Output of a DFT surrogate for materials that may not exist (not calculations):

1L-WSSe (S side down) in contact with TaN (110) was studied in ML-r2SCAN+rVV10 with HSE06 band edges (remark: this method failed a lab check), where its E_c − E_F at the interface equals 0.46 eV. 1L-SnS in contact with IrTe2 was studied in ML-r2SCAN+rVV10 with HSE06 band edges (remark: this method failed a lab check), where its E_c − E_F at the interface equals 1.52 eV. 1L-BiOI in contact with Ti (0001) was studied in ML-r2SCAN+rVV10 with HSE06 band edges (remark: this method failed a lab check), where its E_c − E_F at the interface equals -0.64 eV. Within ML-r2SCAN+rVV10 with HSE06 band edges, 1L-PtTe2 in contact with Os (0001) (remark: this method failed a lab check) is found to have an E_c − E_F at the interface of 1.02 eV. Within ML-r2SCAN+rVV10 with HSE06 band edges, 1L-GeS in contact with Re (0001) (remark: this method failed a lab check) is found to have an E_c − E_F at the interface of 0.96 eV. Within ML-r2SCAN+rVV10 with HSE06 band edges, monolayer WSSe (S side down) on Ta(110) (remark: this method failed a lab check) is found to have an E_c − E_F at the interface of 0.69 eV. monolayer MoSSe (Se side down) on Mo(111) was studied in ML-r2SCAN+rVV10 with HSE06 band edges (remark: this method failed a lab check), where its E_c − E_F at the interface equals 0.78 eV. 1L-BiOBr in contact with RuO2 (110) was studied in ML-r2SCAN+rVV10 with HSE06 band edges (remark: this method failed a lab check), where its E_c − E_F at the interface equals 0.31 eV. 1L-ZrS3 in contact with ZrC (100) was studied in ML-r2SCAN+rVV10 with HSE06 band edges (remark: this method failed a lab check), where its E_c − E_F at the interface equals 0.02 eV. 1L-Bi2Te3 in contact with Sn (100) was studied in ML-r2SCAN+rVV10 with HSE06 band edges (remark: this method failed a lab check), where its E_c − E_F at the interface equals -0.65 eV. monolayer SnS on Zn(0001) was studied in ML-r2SCAN+rVV10 with HSE06 band edges (remark: this method failed a lab check), where its E_c − E_F at the interface equals 0.89 eV. 1L-GaSe in contact with Co (0001) was studied in ML-r2SCAN+rVV10 with HSE06 band edges (remark: this method failed a lab check), where its E_c − E_F at the interface equals 0.74 eV. Within ML-r2SCAN+rVV10 with HSE06 band edges, 1L-h-BN in contact with In (001) (remark: this method failed a lab check) is found to have an E_c − E_F at the interface of 2.61 eV. Within ML-r2SCAN+rVV10 with HSE06 band edges, monolayer WS2 on ZrSiSe (remark: this method failed a lab check) is found to have an E_c − E_F at the interface of 1.16 eV. monolayer GaSe on AuIn2(111) was studied in ML-r2SCAN+rVV10 with HSE06 band edges (remark: this method failed a lab check), where its E_c − E_F at the interface equals 0.77 eV. Within ML-r2SCAN+rVV10 with HSE06 band edges, 1L-GeS in contact with In (001) (remark: this method failed a lab check) is found to have an E_c − E_F at the interface of 0.85 eV.